Neither calculated nor measured, every value below is a machine-learned model's estimate of what the named method would find. Some random noise has been added.

In estimated HSE06 hybrid DFT, the binding energy (positive if they attract) (between neutral defects) associated with a substitutional F dopant next to a substitutional Y dopant in silicon is 3.8 eV.
As for an interface holding a sheet density of 4.4e14 F atoms per cm² between Ag(111) and Si-terminated V<sub>3</sub>Si(111) (A15 structure) (remark: this method has passed no lab check, and failed one on pairs that react), the work of separation (relaxed separated slabs minus the joined interface, per unit area, with the impurity on its preferred side) with estimated r2SCAN+rVV10 comes out at about 0.8 J/m².
For reference, the estimated HSE06 hybrid DFT complex binding energy (positive = bound) for neutral defects for the fluorine-zirconium pair (F_{O}–Zr_{i}) in alpha-Al2O3 is -0.99 eV.
With estimated HSE06 hybrid DFT, the binding energy for neutral pair from neutral constituents (> 0 is attractive) for a vacancy of Hf next to interstitial N in HfZrO4 (Pc, an ordered alloy) is 4.96 eV.
What does estimated r2SCAN+rVV10 give for the work of separation of the Ba(110)/TaN-terminated Ta<sub>2</sub>N(10-11) (ε-Fe2N structure) junction incorporating an amount of Si equivalent to 1.75 ML (remark: this method has passed no lab check, and failed one on pairs that react)? 1.82 J/m².
Within the estimated r2SCAN meta-GGA approximation, the minimum segregation energy (interface minus semiconductor interior, at the most favourable site) for the ErSi/Si(110) heterointerface hosting an extra Co atom between lattice sites (remark: an idealized interface) takes the value -2.27 eV.
The table lists the estimated HSE06 hybrid DFT incremental binding energy (separate cluster and interstitial minus the combined complex, all neutral) for a vacancy decorated with one S on adjacent substitutional sites in diamond-cubic Ge (Fd-3m) with a single Cr interstitial attached as 2.7 eV.
With estimated HSE06 hybrid DFT, the interstitial trapping energy for Ge containing one Mn atom in an interstitial position attached to a vacancy with one Sn on neighbouring lattice sites (remark: all defects neutral) is 3.1 eV.
Note on substitutional Se at the interface that Ge(111) forms with Pt<sub>2</sub>Ge (remark: an idealized interface): segregation energy (energy change on moving the dopant from inside the semiconductor to its most stable interface site) with estimated r2SCAN meta-GGA is about -1.8 eV.
For an overlayer of Ru(0001) on SrO(001) (rock salt structure) with 10.8 atoms/nm² of P at the buried interface (remark: this method failed a lab check: a work of adhesion's change between two substrates), the separation energy per unit area (after relaxation, impurity kept on the side that minimizes the energy) expected from estimated r2SCAN+rVV10 is 0.72 J/m².
In this work, the capture energy (drop in energy on adding one neutral interstitial to the neutral cluster) for diamond-cubic Ge (Fd-3m) containing an extra Cl atom between lattice sites attached to a dopant-vacancy complex of composition P3V at the estimated HSE06 hybrid DFT level is 2.71 eV.
[estimated HSE06 hybrid DFT] The binding energy (positive if they attract) (between neutral defects) for the (F<sub>i</sub>–V<sub>Si</sub>) defect complex in zinc blende SiGe (long-range-ordered alloy) is 1.9 eV.
